Machine-learning estimates, not calculations

formula, space group, system, theory, result
4H-silicon carbide, -, beryllium-palladium pair (Be_{Si}–Pd_{Si}), surrogate HSE06, binding energy (positive if they attract) (Be_Si(0) + Pd_Si(0) → Be_Si–Pd_Si(0)) 0.84 eV
monoclinic hafnia, -, lithium-nickel pair (Liᵢ–Niᵢ), estimated HSE06, binding energy (positive if they attract) (between neutral defects) 0.63 eV
α-quartz silicon dioxide, -, carbon-strontium pair (C_{O}–Sr_{Si}), surrogate HSE06, binding energy (positive if they attract) (C_O(0) + Sr_Si(-1) → C_O–Sr_Si(-1)) 2.9 eV
sapphire (aluminum oxide), -, phosphorus-carbon pair (P_{O}–Cᵢ), ML-HSE06, binding energy (positive if they attract) (between neutral defects) 2.7 eV
m-zirconium dioxide, -, aluminum-zirconium pair (Al_{Zr}–Zrᵢ), surrogate HSE06, binding energy (positive if they attract) (Al_Zr(-1) + Zr_i(+3) → Al_Zr–Zr_i(+2)) 1.78 eV
w-aluminum nitride, -, tungsten-vacancy pair (W_{Al}–V_{N}), surrogate HSE06, binding energy (positive if they attract) (Fermi level at the conduction band's bottom) 2.96 eV
wurtzite gallium(III) nitride, P6₃mc, hafnium-indium pair (Hf_{Ga}–In_{Ga}), ML-estimated HSE06, binding energy (positive if they attract) (Hf_Ga(+1) + In_Ga(0) → Hf_Ga–In_Ga(+1)) 0.02 eV